formula & symmetry & system & theory & remark & result \\
\hline
PbMn$_2$F$_6$(110) surface & #71 & - & ML-DFT (r2SCAN) & - & ionisation energy 5.81 eV \\
P63/mmc Zr2N2S(0001) on Fm-3m SrO(100), fit 2 & - & - & ML-r2SCAN+rVV10 with HSE06 band edges & - & valence band offset of the film with respect to the substrate 1.36 eV \\
amorphous Si47Y28Sr25 oxide & - & - & ML-DFT (r2SCAN) & a learned potential made the glass & estimated E$_g$ (with band tails) 4.46 eV \\
amorphous Si47B41In12 oxide & - & - & ML-DFT (r2SCAN) & a learned potential made the glass & static dielectric constant 4.72 \\
Sr$_6$CaZr(BO$_3$)$_6$ & #148 & $\mathrm{Na_{Sr}}$, growth conditions giving the lowest defect formation energy & ML-r2SCAN with HSE06 band edges & further charges may be stable & E$_{form}$ (E$_F$ at midgap) -0.11 eV \\
PbTiO3/AgTaO3 on Ba0.5Pb0.5TiO3(001) & - & - & an ML model of a dielectric-dependent hybrid + SOC & this method failed a lab check & conduction band offset of the second layer with respect to the first layer 0.37 eV \\
Pd$_5$Zn$_2$P & #225 & - & ML-DFT (r2SCAN) & - & shear modulus G 33.6 GPa \\
SrBiAgSe$_3$ & #63 & - & ML-r2SCAN and r2SCAN+rVV10 & - & ε$_{inf}$ 10.2 \\
CrAlSi(110) surface & #107 & - & ML-DFT (r2SCAN) & - & work function 4.29 eV \\
CoSi2 & Cmce & (001) surface & ML-DFT (r2SCAN) & - & work function 4.80 eV \\
Na2CdZnBr4 & I-42m & at 300 K & ML-r2SCAN+rVV10 & - & κ$_L$ (isotopically pure) 0.51 W/(m K) \\
Se$_{48}$Ge$_{44}$Te$_8$ glass & - & - & ML-DFT (r2SCAN) & a learned potential made the glass & static dielectric constant 17.9 \\
SrCaGe (100) on La$_2$Zr$_2$O$_7$ (110) & - & - & ML-r2SCAN+rVV10 with HSE06 band edges & - & valence band offset of the film with respect to the substrate 4.30 eV \\
YMnInCu$_3$Hg$_2$(0001) surface & #194 & - & ML-DFT (r2SCAN) & - & surface energy per unit area 0.97 J/m² \\
BaTe (barium telluride) & #13 & (21-1) surface, from the bulk band edges & ML-hybrid DFT (HSE06) & - & ionisation energy 4.71 eV \\
Gd$_2$HfN$_3$ & #12 & - & ML-DFT (r2SCAN) & - & resistivity ρ at 300 K 18.7 micro-ohm cm \\
Ba$_3$La$_6$InSi$_2$Te$_6$(10-11) surface & #187 & - & ML-r2SCAN+rVV10 & - & work function 2.97 eV \\
GaLuO$_3$(100) surface & #13 & - & ML-DFT (r2SCAN) & - & surface energy per unit area 1.02 J/m² \\
SmOCl & P4/nmm & temperature: 300 & ML-DFT (r2SCAN) & - & isotropic average of the lattice thermal conductivity tensor at 300 K without isotopic disorder (phonon Boltzmann equation, r2SCAN meta-GGA) 5.8 W/(m K) \\
TlAcO2 & R-3m & - & ML-HSE06+D3 & - & estimated energy gap 2.61 eV \\
AlN (10-10) on XeF$_2$ (101), coincidence cell 3 & - & - & ML-r2SCAN+rVV10 with HSE06 band edges & - & valence band offset of the film with respect to the substrate 0.73 eV \\
In0.5Ga0.5As0.5625P0.4375/Al0.25Ga0.75As on GaAs(001) & - & - & ML-HSE06 + SOC & this method failed a lab check & valence band offset of the first layer with respect to the second layer 0.07 eV \\
Ta$_2$O$_5$-WO$_3$-GeO$_2$-TiO$_2$ glass (molar ratio 27.4:36.9:21.7:14) & - & - & ML-r2SCAN with HSE06's shift & a learned potential made the glass; this method failed a lab check & estimated optical band gap (Tauc) 4.23 eV \\
low-temperature lawsonite CaAl$_2$Si$_2$O$_7$(OH)$_2$·H$_2$O & #33 & - & ML-r2SCAN+D4 & - & shear modulus G 64 GPa \\
YIr(CN)$_4$ & #87 & - & ML-hybrid DFT (HSE06) & - & estimated energy gap 3.67 eV \\
NiAl (110) in contact with LaPO$_4$ (010) & - & - & ML-r2SCAN+rVV10 & this method failed a lab check & work of separation 0.58 J/m² \\
GaN with an a-Si$_2$Tb$_2$O$_7$ overlayer & - & - & ML-r2SCAN with hybrid band edges & a learned potential made the glass; this method failed a lab check; 4f levels left out & conduction band offset (CBO, barrier for electrons) 2.78 eV \\
SrMg$_2$As$_2$ (0001) on CaMg$_2$As$_2$ (0001) & - & - & ML-r2SCAN+rVV10 with HSE06 band edges & - & valence band offset of the film with respect to the substrate -0.17 eV \\
Ni$_2$CrTh$_4$N$_7$(001) surface & #71 & - & ML-DFT (r2SCAN) & - & surface energy per unit area 1.49 J/m² \\
TlTmSe2 & R-3m & - & ML-r2SCAN+rVV10 & - & bulk modulus K 47.6 GPa \\
a-HfSiO$_4$ with an AlPt metal gate & - & - & ML-DFT (r2SCAN) & a learned potential made the glass; this method failed a lab check & effective work function of the metal on the dielectric 4.37 eV \\
Fm-3m Ag(110) on P-3m1 CaMg2N2(10-11), fit 3 & - & - & ML-r2SCAN+rVV10 with HSE06 band edges & this method failed a lab check & n-type Schottky barrier 2.16 eV \\